Neural-network predictions for possibly hypothetical materials

* amorphous Mo76Ni15Ta4Co5: ML-r²SCAN (remark: a learned potential made the glass) volumetric mass density 10.18 g/cc
* YGd3Ge4O14 (space group R3): ML-r²SCAN electron band mass 0.45 m_0
* Bi2IrSr3 (space group Pnma): ML-HSE estimated band gap 0.00 eV
* In3SrSe6 (space group P21/m): ML-HSE estimated band gap 0.00 eV
* Cr14MoV (space group P-3m1): ML-r²SCAN ħω_p 2.66 eV
* Cd0.5Zn0.5Se/Al0.0625In0.9375P heterostructure, (001) orientation, at the in-plane lattice constant of InP: ML-HSE06 + SOC (remark: this method failed a lab check) conduction band offset ΔE_c (positive if lower in Zn0.5Cd0.5Se) 0.12 eV
* 1L WS2 covered by a-La0.6B0.4O1.5: ML-r²SCAN with hybrid band edges (remark: a learned potential made the glass; this method failed a lab check) electron injection barrier 3.43 eV
* NbTiSi2Sb2 (space group P4mm): ML-r²SCAN ħω_p 3.10 eV
* a-Ta0.44Ga0.33W0.23O2.285: ML-r²SCAN+rVV10 (remark: a learned potential made the glass) volumetric mass density 6.20 g/cc
* two-layer TaSe2Cl2: ML-r²SCAN+rVV10 (remark: this method failed a lab check) work of separation W_sep 0.234 J m⁻²
* AgGe2Te4 (space group P-42m): ML-r²SCAN+rVV10 estimated band gap 0.00 eV
* wurtzite-structured AlN (11−20)/Ag (111) interface: ML-r²SCAN+rVV10 (remark: this method failed a lab check) W_sep 1.19 J m⁻²